Formula & Symmetry & Method & Valence spin splitting [meV] \\
\hline
CsCaNbO4 & P21/m & ML-r2SCAN + spin-orbit coupling & 0.0 \\